Surrogate-model predictions

{"formula": "bixbyite In2O3", "sg": "Ia-3", "case": "S on O's site next to Ti on In's site", "xc": "ML-HSE06", "binding energy of the complex for Fermi level at the host's own trapped hole's level (> 0 is attractive) [eV]": -0.92}
{"formula": "wurtzite gallium mononitride", "sg": "P6_3mc, hexagonal", "case": "nearest-neighbor Mg_{Ga}–W_{Ga} pair", "xc": "ML-HSE06", "binding energy of the complex for Mg_{Ga}¹⁻ + W_{Ga}¹⁺ → (Mg_{Ga}–W_{Ga})⁰ (> 0 is attractive) [eV]": 0.56}
{"formula": "m-zirconium(IV) oxide", "case": "nearest-neighbor In_{Zr}–Sn_{Zr} pair", "xc": "ML-predicted HSE06", "binding energy of the complex for In_{Zr}¹⁻ + Sn_{Zr}²⁻ → (In_{Zr}–Sn_{Zr})³⁻ (> 0 is attractive) [eV]": -0.18}
{"formula": "beta-gallium sesquioxide", "case": "nearest-neighbor Sc_{Ga}–V_{O} pair", "xc": "surrogate HSE06", "binding energy of the complex for neutral defects (> 0 is attractive) [eV]": -0.17}
{"formula": "zinc-blende InP", "sg": "F-43m", "case": "N on P's site next to a vacancy of In", "xc": "surrogate HSE06", "binding energy of the complex for N_{P}⁰ + V_{In}⁰ → (N_{P}–V_{In})⁰ (> 0 is attractive) [eV]": 0.16}
{"formula": "wurtzite zinc monoxide", "case": "nearest-neighbor P_{O}–V_{O} pair", "xc": "ML-HSE06", "binding energy of the complex for P_{O}¹⁻ + V_{O}⁰ → (P_{O}–V_{O})¹⁻ (> 0 is attractive) [eV]": 0.35}
{"formula": "β-carborundum", "case": "nearest-neighbor Ge_{C}–Ni_{i} pair", "xc": "estimated HSE06", "binding energy of the complex for Ge_{C}¹⁺ + Ni_{i}¹⁺ → (Ge_{C}–Ni_{i})²⁺ (> 0 is attractive) [eV]": 0.48}
{"formula": "tetragonal tin(II) oxide", "case": "nearest-neighbor K_{i}–Li_{i} pair", "xc": "ML-HSE06", "binding energy of the complex for neutral defects (> 0 is attractive) [eV]": -0.08}
{"formula": "rutile tin(IV) oxide", "sg": "P4_2/mnm, tetragonal", "case": "nearest-neighbor Si_{Sn}–V_{Sn} pair", "xc": "ML-estimated HSE06", "binding energy of the complex for neutral defects (> 0 is attractive) [eV]": 1.09}
{"formula": "monoclinic hafnium(IV) oxide", "case": "nearest-neighbor V_{O}–Li_{i} pair", "xc": "estimated HSE06", "binding energy of the complex for V_{O}⁰ + Li_{i}¹⁺ → (V_{O}–Li_{i})¹⁺ (> 0 is attractive) [eV]": 0.69}
{"formula": "diamond cubic Si", "sg": "Fd-3m", "case": "interstitial Fe next to interstitial Fe", "xc": "estimated HSE06", "binding energy of the complex for E_F = E_v + E_g/2 (> 0 is attractive) [eV]": 0.18}
{"formula": "wurtzite AlN", "sg": "P63mc", "case": "Si on N's site next to Si on N's site", "xc": "surrogate HSE06", "binding energy of the complex for neutral defects (> 0 is attractive) [eV]": 2.01}
{"formula": "hafnium(IV) silicate", "sg": "I4_1/amd, tetragonal", "case": "nearest-neighbor Be_{Si}–Sc_{Hf} pair", "xc": "ML-HSE06", "binding energy of the complex for Be_{Si}⁰ + Sc_{Hf}¹⁻ → (Be_{Si}–Sc_{Hf})¹⁻ (> 0 is attractive) [eV]": 0.32}
{"formula": "zinc blende SiGe", "case": "nearest-neighbor As_{Ge}–C_{Ge} pair, atomically ordered alloy", "xc": "ML-HSE06", "binding energy of the complex for As_{Ge}¹⁺ + C_{Ge}⁰ → (As_{Ge}–C_{Ge})¹⁺ (> 0 is attractive) [eV]": -0.07}
{"formula": "cubic scandium sesquioxide", "case": "nearest-neighbor C_{Sc}–Ta_{Sc} pair", "xc": "ML-HSE06", "binding energy of the complex for C_{Sc}¹⁻ + Ta_{Sc}⁰ → (C_{Sc}–Ta_{Sc})¹⁻ (> 0 is attractive) [eV]": 2.17}
{"formula": "low quartz (silicon(IV) oxide)", "case": "nearest-neighbor Lu_{Si}–S_{O} pair", "xc": "ML-HSE06", "binding energy of the complex for Lu_{Si}¹⁺ + S_{O}¹⁺ → (Lu_{Si}–S_{O})²⁺ (> 0 is attractive) [eV]": 3.52}
{"formula": "diamond (carbon)", "case": "nearest-neighbor P_{C}–Se_{C} pair", "xc": "surrogate HSE06", "binding energy of the complex for E_F = E_v + E_g/2 (> 0 is attractive) [eV]": -1.22}
{"formula": "corundum (aluminum(III) oxide)", "case": "nearest-neighbor Hf_{Al}–Na_{i} pair", "xc": "ML-HSE06", "binding energy of the complex for Hf_{Al}⁰ + Na_{i}¹⁺ → (Hf_{Al}–Na_{i})¹⁺ (> 0 is attractive) [eV]": 0.37}
{"formula": "magnesium monoxide", "sg": "Fm-3m, cubic", "case": "nearest-neighbor Na_{Mg}–Ni_{Mg} pair", "xc": "estimated HSE06", "binding energy of the complex for Na_{Mg}¹⁻ + Ni_{Mg}¹⁻ → (Na_{Mg}–Ni_{Mg})²⁻ (> 0 is attractive) [eV]": -0.31}
{"formula": "zinc blende aluminium arsenide", "sg": "F-43m, cubic", "case": "nearest-neighbor B_{Al}–B_{Al} pair", "xc": "ML-HSE06", "binding energy of the complex for B_{Al}⁰ + B_{Al}⁰ → (B_{Al}–B_{Al})⁰ (> 0 is attractive) [eV]": -0.13}
{"formula": "molybdenite (moly disulfide)", "sg": "P6_3/mmc, hexagonal", "case": "nearest-neighbor Sn_{Mo}–V_{S} pair", "xc": "estimated HSE06", "binding energy of the complex for neutral defects (> 0 is attractive) [eV]": 0.76}
{"formula": "tetragonal strontium titanium trioxide", "sg": "I4/mcm, tetragonal", "case": "nearest-neighbor N_{O}–N_{O} pair", "xc": "ML-HSE06", "binding energy of the complex for N_{O}²⁺ + N_{O}⁴⁺ → (N_{O}–N_{O})⁶⁺ (> 0 is attractive) [eV]": 1.64}
{"formula": "zinc blende ZnSe", "sg": "F-43m, cubic", "case": "nearest-neighbor Cu_{i}–H_{i} pair", "xc": "estimated HSE06", "binding energy of the complex for Cu_{i}¹⁺ + H_{i}¹⁻ → (Cu_{i}–H_{i})⁰ (> 0 is attractive) [eV]": 1.02}
{"formula": "indium gallium zinc oxide", "sg": "P2/m, monoclinic", "case": "nearest-neighbor Ca_{Ga}–Zn_{Ga} pair, atomically ordered alloy", "xc": "ML-estimated HSE06", "binding energy of the complex for p-type limit, E_F = E_v (> 0 is attractive) [eV]": 0.31}